an ML model of a dielectric-dependent hybrid with spin–orbit coupling predicts that the β-Al1.25In0.5Ga0.25O3–β-AlxIn1−xGaO3 (x = 0.75) heterointerface on a (−201) β-In0.25Ga1.75O3 substrate (remark: this method failed a lab check) has a conduction-band offset (β-Al0.75In0.25GaO3 minus β-Al1.25In0.5Ga0.25O3) of -0.17 eV. an ML model of a dielectric-dependent hybrid with spin–orbit coupling gives K0.5Na0.5NbO3/AgTa0.25Nb0.75O3 on La0.5Bi0.5Al0.75Sc0.25O3(001) (remark: this method failed a lab check) a conduction-band offset (AgTa0.25Nb0.75O3 minus K0.5Na0.5NbO3) of 0.03 eV. an ML model of a dielectric-dependent hybrid with spin–orbit coupling predicts that the KTaO3–NaSbO3 heterointerface on a (001) KTa0.75Sb0.25O3 substrate (remark: this method failed a lab check) has a conduction-band offset (NaSbO3 minus KTaO3) of -1.33 eV. an ML model of a dielectric-dependent hybrid with spin–orbit coupling predicts that the KxAg1−xNbO3 (x = 0.5)–LaGaxSc1−xO3 (x = 0.75) heterointerface on a (001) BiSc0.25In0.75O3 substrate (remark: this method failed a lab check) has a conduction-band offset (LaGa0.75Sc0.25O3 minus K0.5Ag0.5NbO3) of 3.00 eV. an ML model of a dielectric-dependent hybrid with spin–orbit coupling predicts that the LaScO3–BaTiO3 heterointerface on a (001) PrGaO3 substrate (remark: this method failed a lab check) has a conduction-band offset (BaTiO3 minus LaScO3) of -2.85 eV. an ML model of a dielectric-dependent hybrid with spin–orbit coupling predicts that the PbSnO3–BaHfxSn1−xO3 (x = 0.5) heterointerface on a (001) SrSnO3 substrate (remark: this method failed a lab check) has a conduction-band offset (BaHf0.5Sn0.5O3 minus PbSnO3) of 2.79 eV. an ML model of a dielectric-dependent hybrid with spin–orbit coupling predicts that the BaSnO3–SrTixGe1−xO3 (x = 0.75) heterointerface on a (001) NaTa0.25Nb0.75O3 substrate (remark: this method failed a lab check) has a conduction-band offset (SrTi0.75Ge0.25O3 minus BaSnO3) of 0.63 eV. an ML model of a dielectric-dependent hybrid with spin–orbit coupling predicts that the β-(AlxGa1−x)2O3 (x = 0.375)–β-InGaO3 heterointerface on a (010) β-AlIn0.5Ga0.5O3 substrate (remark: this method failed a lab check) has a conduction-band offset (β-InGaO3 minus β-Al0.75Ga1.25O3) of -1.47 eV.